# Estimates from a network trained on simulations for real and hypothetical materials (not calculations)

When PdCu2(111) surface in I4/mcm, no. 140 is calculated with ML-DFT-r2SCAN, the WF is 4.78 eV.

When Au4InBi in F-43m is calculated with ML-DFT-r2SCAN, the predicted band gap E_g is 0.00 eV.

We ran ML-r2SCAN+U on Ca2CeO4 in P2_1/c, no. 14 (temperature: 300 K) and found that its lattice thermal conductivity without isotope scattering is 2.67 W/(m·K).

When Li interstitial migration in LiCdAg7Pt3Br22 in P2, no. 3 (ion charge: 1, path: the easiest) is calculated with ML-r2SCAN+rVV10 on a learned potential's paths, the barrier height for migration is 0.40 eV.

When substitutional Sb on the Se site in BSe2 in P2_1/c, no. 14 (under the most favorable growth conditions for the defect) is calculated with ML-r2SCAN+rVV10 with HSE06 band edges (remark: further charges may be stable), the E_form (E_F at midgap) is 1.54 eV.

We ran ML-r2SCAN with HSE06 band edges on the AlSb(001)/LaGe interface (remark: this method failed a lab check) and found that its φ_Bn is 0.58 eV.

We ran ML-DFT-r2SCAN on Nb2WSe4S2 in P3m1, no. 156 and found that its predicted band gap E_g is 0.00 eV.

When melt-quenched amorphous boron aluminum titanium silicon oxide (B0.49Al0.21Ti0.16Si0.14O1.65) is calculated with ML-DFT-r2SCAN (remark: a learned potential made the glass), the static dielectric constant is 5.87.

We ran ML-DFT-HSE06 on (O2)WF5 in Cmmm, no. 65 and found that its optical permittivity ε_opt is 2.57.

We ran ML-r2SCAN+rVV10 on Ba2CeAg2S5 in C2/m, no. 12 and found that its electron band mass is 26.6 mₑ.

When amorphous SiO2/HfO2 with an oxide layer of 75% Nb and 25% B is calculated with ML-DFT-r2SCAN (remark: a learned potential made the glass; this method failed a lab check; the HfO2 is largely crystalline), the V_th shift is -0.222 V.

We ran ML-DFT-r2SCAN on Rh4Sn3As in R3, no. 146 and found that its average linear thermal expansion coefficient at 300 K is 11.2 ×10⁻⁶ K⁻¹.

We ran ML-DD-RSH-CAM with spin-orbit coupling on MgGa2GeAsN3 in P2_1/m, no. 11 and found that its predicted band gap E_g is 2.11 eV.

We ran ML-r2SCAN with HSE06 band edges on the Ge(110)/NiSb2 interface (remark: this method failed a lab check) and found that its φ_Bn is 0.65 eV.

When O on F's site in PbF3 in P63/m is calculated with ML-r2SCAN with HSE06 band edges (remark: further charges may be stable), the (+1/0) level relative to the valence band maximum is 1.24 eV.

When Ag2CdS2 in P2_1/c, no. 14 is calculated with ML-DFT-r2SCAN (remark: without LO-TO splitting), the highest-frequency Γ mode without LO–TO splitting is 303 cm^-1.

When Y6Ni6Zn in R-3m, no. 166 is calculated with ML-DFT-r2SCAN, the bulk modulus B_0 is 85 GPa.

When the Si1−xGex (x = 0.40625)/Si1−xGex (x = 0.6875) heterojunction, coherently strained to (110)-oriented Si is calculated with ML-HSE06 + spin-orbit coupling (remark: this method failed a lab check), the conduction-band edge of Si0.3125Ge0.6875 above that of Si0.59375Ge0.40625 is 0.03 eV.

When Y2TeS2 in Immm, no. 71 is calculated with ML-r2SCAN+rVV10, the direction-averaged phonon thermal conductivity of the isotopically pure crystal at 300 K from the Boltzmann transport equation with r2SCAN is 5.0 W/(m·K).

We ran ML-DFT-r2SCAN on Sc4AlTaMo4C10(10-16) surface in P-3m1, no. 164 and found that its WF is 3.84 eV.

We ran an ML model of a dielectric-dependent hybrid + spin-orbit coupling on the SrZrO3/Ba0.5Pb0.5Hf0.75Ge0.25O3 heterojunction, coherently strained to (001)-oriented KTa0.25Sb0.75O3 (remark: this method failed a lab check) and found that its valence-band edge of SrZrO3 above that of Ba0.5Pb0.5Hf0.75Ge0.25O3 is -0.95 eV.

When the VSiTe3 homobilayer is calculated with ML-r2SCAN+rVV10 (remark: this method failed a lab check), the energy per unit area required to separate the layers is 0.290 J/m2.

We ran ML-DFT-r2SCAN on In4GeP3 in P-43m, no. 215 and found that its bulk modulus B_0 is 61 GPa.

We ran ML-r2SCAN with HSE06 band edges on a vacancy on the Na sublattice in Na4Ga2S5 in P2_1/c, no. 14 (remark: further charges may be stable) and found that its acceptor ionization energy (0/-1) is 0.85 eV.

We ran ML-r2SCAN+rVV10 on Li3TaTe4 in P-43m, no. 215 and found that its rigidity modulus is 4.30 GPa.

When RbKLi2Te2 in P4mm, no. 99 is calculated with an ML model of a calculation of effective masses (r2SCAN on HSE06+D3's structure, without spin-orbit coupling), the average hole effective mass is 1.00 mₑ.

When amorphous Zr50W43Ti7 oxide is calculated with ML-DFT-r2SCAN (remark: a learned potential made the glass), the static dielectric constant is 15.5.

When Na3AsSe4 in P-43m, no. 215 is calculated with ML-r2SCAN+rVV10, the rigidity modulus is 4.29 GPa.

When BaLu2O4(111) surface in Pnma, no. 62 is calculated with an ML model of the study of adsorption in HSE06+D4 (starting from r2SCAN's structures), the CO adsorption energy (HSE06+D4) is -0.88 eV.

When Pnma Pt2Ge3(100) on Cmcm Ta3N5(001) is calculated with ML-r2SCAN+rVV10 with HSE06 band edges (remark: this method failed a lab check), the φ_Bn is 0.41 eV.

We ran ML-DFT-HSE06 on Rb2K5O2I3 in P2/c, no. 13 and found that its predicted band gap E_g is 2.41 eV.

We ran ML-r2SCAN+rVV10 on melt-quenched amorphous Ta-Te-Se (24 at.% Te and 20 at.% Se, balance Ta) (remark: a learned potential made the glass) and found that its density (d) is 10.66 g/cm³.